{"formula": "BaAu2SnS4", "sg": "P1", "xc": "ML-r2SCAN, quasi-harmonic to first order", "average linear CTE at 300 K (r2SCAN) [ppm/K]": 13}
{"formula": "(20-1) monoclinic Li5N surface", "sg": "C2/m", "xc": "an ML model of the study of adsorption in HSE06 (starting from r2SCAN's structures)", "ΔE_ads(CO) at the HSE06 level [eV]": -1.0}
{"formula": "(100) orthorhombic Be2MgSe2S surface", "sg": "Cmc21", "xc": "ML-r2SCAN+rVV10", "ionization potential [eV]": 6.7}
{"formula": "(010) monoclinic LuV31C31H surface", "sg": "Cm", "xc": "ML-RPBE", "oxygen adsorption energy calculated with the RPBE functional [eV]": -0.3}
{"formula": "amorphous iron-silicon-carbon-hydrogen (19 at.% Fe, 20 at.% Si, 18 at.% C and 43 at.% H, density 2.296 g/cm³)", "xc": "ML-r2SCAN+rVV10", "remark": "a learned potential made the glass", "elastic modulus [GPa]": 153}
{"formula": "Ba5CIr2O11", "sg": "Pnma", "xc": "ML-r²SCAN", "bulk modulus B [GPa]": 87}
{"formula": "monoclinic PdZnO3", "sg": "Cm", "xc": "ML-r²SCAN", "m_h* [m_0]": 2.8}
{"formula": "LiCaIn3Se6", "sg": "P4/n", "xc": "ML-r2SCAN and HSE06", "optical dielectric constant": 5.8}